# A fitted model's guesses for known or invented materials

ML-r2SCAN+rVV10 predicts that Nb(110) bonded to ReB2(11−20) (remark: this method failed a lab check) has a work of separation of 5.51 J/m^2.